Approximate values: calculated results with some random noise added.

We report the approximate r²SCAN segregation energy from bulk Si for the O interstitial at the interface between Si0.5Ge0.5 and the Si(111) substrate (0.65×10¹⁴ per cm²) (remark: the alloy is an ordered stand-in) as -0.32 eV.
Method: approximate r²SCAN+rVV10; property: work of separation without relaxation; structure: monolayer WSSe (S side down) on Ti(10-10) (remark: the sheet didn't stay whole); value: 3.85 J m-2.
System: Ge on Y's site next to interstitial O in cubic Y2O3 (Ia-3); functional: approximate HSE06; binding energy of the complex (isolated defects minus complex) for neutral pair from neutral constituents: about 2.1 eV.
The approximate HSE06+SOC data give the barrier height for holes going from Zn0.75Mg0.25S0.0625Te0.9375 to InAs for the interface of Zn0.75Mg0.25S0.0625Te0.9375 with InAs, strained to InAs (110) as -0.43 eV.
Property: binding energy of the complex (isolated defects minus complex) for Fermi energy at the conduction band edge; system: a C(N)-Be(Al) pair in wurtzite aluminum nitride; approximate HSE06 value: -0.7 eV.
